Values estimated by a neural network for materials that may not exist (not calculations)

Within ML-G0W0 with spin-orbit coupling, PbBOF$_3$ (space group P2$_1$/c, No. 14) is found to have a predicted band-gap energy of 7.31 eV.
Within ML-r²SCAN+rVV10, MgIn$_2$AgBTe$_8$ (space group Cm, No. 8) (T/K = 300) is found to have a lattice contribution to thermal conductivity in the isotopically pure limit of 0.70 W/m-K.
Within ML-r²SCAN+rVV10, glassy Hf$_{0.94}$W$_{0.06}$O$_{0.82}$N$_{0.82}$ (remark: a learned potential made the glass) is found to have a mass density ρ$_m$ of 10.02 g/cc.
VCl$_2$·2H$_2$O (space group C2/m, No. 12) was studied in ML-r²SCAN+U, where its m$_h$* equals 25.5 mₑ.
Within ML-r²SCAN+rVV10, La$_3$Bi$_2$Se (space group Immm, No. 71) is found to have a predicted band-gap energy of 0.00 eV.
Within an ML model of the study of a defect (r²SCAN, against HSE06's band edges), a H interstitial defect in Bi$_{12}$SnO$_{20}$ (space group I23, No. 197) (remark: further charges may be stable) is found to have a defect formation energy for a midgap Fermi level, minimized over the allowed atomic chemical potentials of 0.19 eV.
Within ML-hybrid DFT (HSE06), YbCoGaO$_4$ (space group R3m, No. 160) is found to have a predicted band-gap energy of 2.94 eV.
Within ML-DFT (r2SCAN), Ta$_5$Fe$_4$Cu (space group P4/mmm, No. 123) is found to have a plasma frequency ω$_p$ of 3.77 eV.